These calculated values have been blurred a little, so none is exact

Calculations on a N_O-Ba_Hf pair in m-HfO2 with approximate HSE06 yield an E_bind (EF = Ev + Eg/2, isolated defects minus complex) of -0.49 eV.